Within ML-DFT-r2SCAN, HgCdSeS (R3m) is found to have an isotropic average of the lattice thermal conductivity tensor at 300 K without isotopic disorder (phonon Boltzmann equation, r2SCAN meta-GGA) of 1.26 W/m·K. NiZn2MgO4 (Pmn21) (temperature: 300) was studied in ML-DFT-r2SCAN, where its isotropic average of the lattice thermal conductivity tensor at 300 K without isotopic disorder (phonon Boltzmann equation, r2SCAN meta-GGA) equals 29.6 W/m·K. CdBaS2 (Pnma) was studied in ML-DFT-r2SCAN, where its isotropic average of the lattice thermal conductivity tensor at 300 K without isotopic disorder (phonon Boltzmann equation, r2SCAN meta-GGA) equals 1.12 W/m·K. Within ML-r2SCAN+rVV10, ordered Mg2In0.5Ga2.5CuSe7 (P-3m1) (at a temperature of 300 K) is found to have a lattice contribution to thermal conductivity in the isotopically pure limit of 3.03 W/m·K. BeSr3O4 (Pmn21) (at a temperature of 300 K) was studied in ML-DFT-r2SCAN, where its lattice contribution to thermal conductivity in the isotopically pure limit equals 3.5 W/m·K. Within ML-DFT-r2SCAN, Mo2CuYO8 (P1) (at a temperature of 300 K) is found to have a lattice contribution to thermal conductivity in the isotopically pure limit of 2.06 W/m·K. Within ML-r2SCAN+rVV10, Ba6GdYInBiSe12 (P-1) (at 300 K) is found to have a lattice contribution to thermal conductivity in the isotopically pure limit of 1.14 W/m·K. PrCsS2 (R-3m) (at a temperature of 300 K) was studied in ML-DFT-r2SCAN, where its lattice contribution to thermal conductivity in the isotopically pure limit equals 3.04 W/m·K. CaAlON (Pca21) was studied in ML-DFT-r2SCAN, where its isotropic average of the lattice thermal conductivity tensor at 300 K without isotopic disorder (phonon Boltzmann equation, r2SCAN meta-GGA) equals 8.9 W/m·K. Within ML-DFT-r2SCAN, Ho2ScAlTe6 (P21/c) (at 300 K) is found to have a lattice contribution to thermal conductivity in the isotopically pure limit of 1.04 W/m·K. Within ML-DFT-r2SCAN, Ca4GaO(AlO3)3 (C2/m) is found to have an isotropic average of the lattice thermal conductivity tensor at 300 K without isotopic disorder (phonon Boltzmann equation, r2SCAN meta-GGA) of 2.77 W/m·K. Within ML-DFT-r2SCAN, Fe3TlY4Ba3O14 (I4mm) (at a temperature of 300 K) is found to have a lattice contribution to thermal conductivity in the isotopically pure limit of 2.22 W/m·K. InCd2NaS4 (I-42m) was studied in ML-DFT-r2SCAN, where its isotropic average of the lattice thermal conductivity tensor at 300 K without isotopic disorder (phonon Boltzmann equation, r2SCAN meta-GGA) equals 4.1 W/m·K. Within ML-r2SCAN+rVV10, FeTlMn3MgTe6 (P-4m2) (at a temperature of 300 K) is found to have a lattice contribution to thermal conductivity in the isotopically pure limit of 0.79 W/m·K. SnCa3O5 (P21) was studied in ML-DFT-r2SCAN, where its isotropic average of the lattice thermal conductivity tensor at 300 K without isotopic disorder (phonon Boltzmann equation, r2SCAN meta-GGA) equals 3.3 W/m·K. InCeBa3O6 (R-3c) (at a temperature of 300 K) was studied in ML-DFT-r2SCAN, where its lattice contribution to thermal conductivity in the isotopically pure limit equals 3.17 W/m·K. GeVO4 (Pmn21) (at a temperature of 300 K) was studied in ML-r2SCAN+U, where its lattice contribution to thermal conductivity in the isotopically pure limit equals 19.9 W/m·K. BeB4S7 (C2) was studied in ML-DFT-r2SCAN, where its isotropic average of the lattice thermal conductivity tensor at 300 K without isotopic disorder (phonon Boltzmann equation, r2SCAN meta-GGA) equals 40 W/m·K. Ba2RaCd3Ga3F21 (Cc) (at 300 K) was studied in ML-r2SCAN+U, where its lattice contribution to thermal conductivity in the isotopically pure limit equals 0.92 W/m·K. HgDyCsTe3 (Cmcm) (temperature: 300) was studied in ML-r2SCAN+rVV10, where its isotropic average of the lattice thermal conductivity tensor at 300 K without isotopic disorder (phonon Boltzmann equation, r2SCAN meta-GGA) equals 0.74 W/m·K. Within ML-r2SCAN+U, Sr2MnAlO5 (Ima2) (at 300 K) is found to have a lattice contribution to thermal conductivity in the isotopically pure limit of 3.16 W/m·K. Within ML-r2SCAN+rVV10, AlSiSe (P63/mmc) is found to have an isotropic average of the lattice thermal conductivity tensor at 300 K without isotopic disorder (phonon Boltzmann equation, r2SCAN meta-GGA) of 34 W/m·K. Tl2Zn3Te4 (Ibam) (at 300 K) was studied in ML-r2SCAN+rVV10, where its lattice contribution to thermal conductivity in the isotopically pure limit equals 0.43 W/m·K. Within ML-DFT-r2SCAN, strontium hexafluorosilicate (Fm-3m) (at a temperature of 300 K) is found to have a lattice contribution to thermal conductivity in the isotopically pure limit of 2.77 W/m·K.